Estimated by a model fitted to DFT

* orthorhombic NiB(111)/tetragonal CuGaS2(101): surrogate r2SCAN+rVV10 (remark: this method failed a lab check: work of separation) work of separation 1 J/m²
* hexagonal NiSb(10-10)/cubic LaPd3(100): surrogate r2SCAN+rVV10 work of separation 2.6 J/m²
* Mg(0001) on CaMoO4(112) (scheelite structure): surrogate r2SCAN+rVV10 (remark: this method failed a lab check: a work of adhesion's change between two substrates) work of separation 0.8 J/m²
* cubic ZrB12(100)/tetragonal Hf5Te4(100): surrogate r2SCAN+rVV10 work of separation 1.4 J/m²
* Pt3Sn(111) on NbN(001) (rock salt structure): surrogate r2SCAN+rVV10 (remark: this method has passed no lab check, and failed one on pairs that react) work of separation 2.4 J/m²
* cubic Mo(100)/orthorhombic NiSi(011): surrogate r2SCAN+rVV10 work of separation 4.4 J/m²
* cubic NbIr3(111)/orthorhombic BaSiO3(001): surrogate r2SCAN+rVV10 (remark: this method failed a lab check: work of separation) work of separation 1.3 J/m²
* hexagonal TaB2(10-11)/monoclinic Ba2ZnO3(001): surrogate r2SCAN+rVV10 (remark: this method failed a lab check: work of separation) work of separation 1.2 J/m²
* cubic Ir(100)/cubic Rb2S(111): surrogate r2SCAN+rVV10 (remark: this method failed a lab check: work of separation) work of separation 0.5 J/m²
* TiO2(100) (P4_2/mnm)/tetragonal CuInTe2(110): surrogate r2SCAN+rVV10 work of separation 0.5 J/m²
* tetragonal Sn(110)/rhombohedral RbLuSe2(10-14): surrogate r2SCAN+rVV10 (remark: this method failed a lab check: work of separation) work of separation 0.4 J/m²
* VN(110) (rock salt structure) with a Be(0001) overlayer: surrogate r2SCAN+rVV10 (remark: this method has passed no lab check, and failed one on pairs that react) work of separation 3.1 J/m²